Estimated by a model fitted to DFT

{"compound": "3C-SiC", "space_group": "F-43m", "system": "P on Si's site next to a vacancy of Si", "method": "ML-DFT-HSE06", "binding energy (positive if they attract) (Fermi level at the valence band's top) [eV]": -0.03}
{"compound": "w-AlN", "system": "hafnium replacing aluminum complexed with the sodium interstitial (Hf(Al)–Na(i))", "method": "ML-DFT-HSE06", "binding energy (positive if they attract) (Hf_Al(0) + Na_i(+1) → Hf_Al–Na_i(+1)) [eV]": 0.41}
{"compound": "ordered Hf0.5Zr0.5O2", "space_group": "Pc, no. 7", "system": "silver replacing zirconium complexed with beryllium replacing zirconium (AgZr–BeZr), an ordered alloy", "method": "estimated DFT-HSE06", "binding energy (positive if they attract) (Fermi level at the host's own trapped hole's level) [eV]": 1.09}
{"compound": "HfO2", "space_group": "Pca21, no. 29", "system": "magnesium replacing hafnium complexed with the lithium interstitial (Mg(Hf)–Li(i))", "method": "estimated DFT-HSE06", "binding energy (positive if they attract) (between neutral defects) [eV]": 5.15}
{"compound": "rutile (TiO2)", "system": "bromine replacing oxygen complexed with the hydrogen interstitial (Br(O)–H(i))", "method": "surrogate DFT-HSE06", "binding energy (positive if they attract) (Br_O(+1) + H_i(0) → Br_O–H_i(+1)) [eV]": -0.06}
{"compound": "hexagonal GaN", "system": "indium replacing gallium complexed with titanium replacing gallium (InGa–TiGa)", "method": "estimated DFT-HSE06", "binding energy (positive if they attract) (Fermi level at the conduction band's bottom) [eV]": 0.05}
{"compound": "C", "space_group": "Fd-3m", "system": "Ru on C's site next to interstitial Li", "method": "estimated DFT-HSE06", "binding energy (positive if they attract) (Fermi level at the conduction band's bottom) [eV]": 3.27}